{"compound": "Ba₃LaIr₂O₉", "space_group": "P6₃/mmc", "method": "ML-DFT (r2SCAN)", "shear modulus [GPa]": 37.6}